ML-r2SCAN+U+rVV10 predicts that Cu2FeScH4O6F2 in P1 has a formation energy of -1.76 eV/atom.
an ML model of the study of a defect (r2SCAN, against HSE06's band edges) gives a Rh_Ti center in zinc metatitanate in R3c (remark: further charges may be stable) a defect's formation energy in mid-gap, under the growth that favours it of 0.51 eV.
ML-r2SCAN on a learned potential's paths gives tellurium vacancy migration in AgSbTe in C2/m (path: the easiest) a migration barrier of 0.79 eV.
ML-DFT-r2SCAN predicts that AlInCa2S5 in R-3m (remark: without LO-TO splitting) has a highest zone-center phonon frequency of 499 cm-1.